Rough figures, taken from calculations and perturbed at random.

This section concerns a Σ11(113) cobalt grain boundary containing an interstitial nitrogen impurity at site 1, whose average segregation energy per defect in approximate r²SCAN (Ansatz, relaxing) is about -0.61 eV.
For reference, the approximate r²SCAN (VASP, relaxed) dopant segregation energy referenced to the bulk for Se for Si in plane 1 (site 2, with 2 Ti and 2 Si as neighbours) at a contact of amorphous Ti0.50Si0.50 on Si, sample 10 is about -2.09 eV.
Density functional theory with approximate r²SCAN (VASP, relaxed) puts the dopant segregation energy referenced to the bulk for a-Pt0.50Si0.50/Si interface model 4 with Sb_Si in plane 2 (site 1, 4 Si in the first shell) at about -0.98 eV.
Based on approximate r²SCAN+rVV10 with HSE06 band edges, the φBn for Pnma ZrGe(110) on F-43m ZnSe(110) (remark: this method failed a lab check: a barrier's change between two metals on one substrate) is estimated at 1.19 eV.
According to approximate r²SCAN+rVV10 with HSE06 band edges, the electron barrier from InGaSb2 into CoAl2O4 for the Fd-3m cobalt aluminate (110)/P-4m2 InGaSb2 (100) [zincblende (110)] heterojunction equals 2.40 eV.
The approximate DFT-r2SCAN functional places the E_rel of an interstitial in bulk Ge vs. the main interface site for Br_i at the Ge/Si(001) heterointerface (1.69×10¹⁴ per cm²) at 1.5 eV.
Note on the vacancy-hydrogen pair (Va_La–H_i) in hexagonal lanthanum oxide (remark: the host may rearrange around v_La–H_i(0); the host may rearrange around v_La(-1)): binding energy Eb (Va_La[−] + H_i[+] -> (Va_La-H_i)[0], positive = bound) with approximate PBE0 is about 1.4 eV.
Estimated unrelaxed work of adhesion for the largely disordered CdPt/a-HfO2 interface, with 4.5 O/nm² at the interface (remark: a learned potential made the glass) (approximate DFT-r2SCAN): 3.18 J/m2.
Q: What is the approximate DFT-r2SCAN interface segregation energy with respect to a bulk-like site in Si0.5Ge0.5 for Al in place of Ge or Si at the interface of Si0.5Ge0.5 on Si(111) (1.95×10¹⁴ per cm²) (remark: the alloy is an ordered stand-in)? A: 0.01 eV.
The approximate dielectric-dependent hybrid with spin–orbit coupling hole barrier from β-Al0.5In0.25Ga1.25O3 into β-Al0.75Ga1.25O3 for the β-Al0.5In0.25Ga1.25O3/β-Ga1.25Al0.75O3 interface, pseudomorphic on β-Al0.5In0.25Ga1.25O3(−201) (remark: this method failed a lab check: barrier for holes) is about 0.42 eV.
The electron barrier from In2Se3-oct into HfS2 for a vertical hafnium disulfide/In2Se3-oct heterostructure of monolayers, according to approximate r²SCAN+rVV10 with HSE06 band edges, is about 0.3 eV.
The value we adopt for the approximate DFT-r2SCAN peak energy of the highest guest-atom jump of diffusion of oxygen-site chlorine via oxygen vacancies in monoclinic zirconia (q=+3) is about 1.7 eV.
Entry for the palladium ditelluride/1L-antimonene contact: approximate r²SCAN+rVV10 rigid work of separation = about 0.21 J/m2.
With the approximate DFT-r2SCAN functional, the interface segregation energy with respect to a bulk-like site in Al0.25Ga0.75N for Sc substituting for Al or Ga at the Al0.25Ga0.75N/GaN(0001) interface (0.95×10¹⁴ per cm²) works out to about 0.1 eV.
In this work, the energy change on moving the impurity from the interior of GaAs to the interior of In0.5Ga0.5P for Sn substituting for Ga or In at the In0.5Ga0.5P/GaAs(001) interface (1.56×10¹⁴ per cm²) at the approximate DFT-r2SCAN level is about 0.07 eV.
What does approximate DFT-r2SCAN give for the 2D migration barrier in the (0 0 1) plane of Al migration by the vacancy mechanism in SiC (P63mc, 4H, on Si's site, paired with a vacancy of Si, charge -1, unpaired electrons: 2)? 5.01 eV.
In approximate DFT-HSE06, the 3D migration energy barrier Em associated with Ti_i diffusion in zincblende boron arsenide (q=0, unpaired electrons: 2) is 2.5 eV.
